{"formula": "Y₂O₃ (010) surface", "sg": "Pbcn", "xc": "ML-r²SCAN", "occupied surface-state energy relative to the VBM [eV]": 0.377}
{"formula": "Mg₇Al₂Ga₁₄NiO₃₂ (-311) surface", "sg": "P1", "xc": "ML-r²SCAN+U", "occupied surface-state energy relative to the VBM [eV]": 0.477}
{"formula": "KCN (01-15) surface", "sg": "R3m", "xc": "ML-r²SCAN", "occupied surface-state energy relative to the VBM [eV]": 0.224}
{"formula": "Gd4Ge3O12", "sg": "P-1", "case": "(1-20) surface", "xc": "ML-r²SCAN", "occupied surface-state energy relative to the VBM [eV]": 0.328}
{"formula": "Tm3GaO6", "sg": "Cmc21", "case": "(110) surface", "xc": "ML-r²SCAN", "occupied surface-state energy relative to the VBM [eV]": 0.253}
{"formula": "Cs2SrMg2Hg4O12", "sg": "P21/c", "case": "(100) surface", "xc": "ML-r²SCAN+U", "occupied surface-state energy relative to the VBM [eV]": 0.176}
{"formula": "Li₂UO₄ (110) surface", "sg": "Pbam", "xc": "ML-r²SCAN", "occupied surface-state energy relative to the VBM [eV]": 0.168}
{"formula": "Ca2ZrO4", "sg": "Pbam", "case": "(100) surface", "xc": "ML-r²SCAN", "occupied surface-state energy relative to the VBM [eV]": 0.267}
{"formula": "Na₂Ti₆O₁₃ (20-1) surface", "sg": "C2/m", "xc": "ML-r²SCAN", "occupied surface-state energy relative to the VBM [eV]": 0.250}
{"formula": "Na₄P₂O₇ (10-10) surface", "sg": "P6₃/mmc", "xc": "ML-r²SCAN", "occupied surface-state energy relative to the VBM [eV]": 0.327}
{"formula": "BiFe₃O₆ (011) surface", "sg": "P2₁/c", "xc": "ML-r²SCAN+U", "occupied surface-state energy relative to the VBM [eV]": 0.348}
{"formula": "Ba3CdNb2O9", "sg": "P-3m1", "case": "(11-20) surface", "xc": "ML-r²SCAN", "occupied surface-state energy relative to the VBM [eV]": 0.245}
{"formula": "MnBrF (001) surface", "sg": "P2₁/m", "xc": "ML-r²SCAN+U", "occupied surface-state energy relative to the VBM [eV]": 0.238}
{"formula": "Na₂Sr₂B₁₀O₁₇(OH)₂ (201) surface", "sg": "C2", "xc": "ML-r²SCAN", "occupied surface-state energy relative to the VBM [eV]": 0.65}
{"formula": "NiZnCoF₆ (10-10) surface", "sg": "P-31c", "xc": "ML-r²SCAN+U", "occupied surface-state energy relative to the VBM [eV]": 0.362}
{"formula": "Ca₂In₂O₅ (11-20) surface", "sg": "R3m", "xc": "ML-r²SCAN", "occupied surface-state energy relative to the VBM [eV]": 0.189}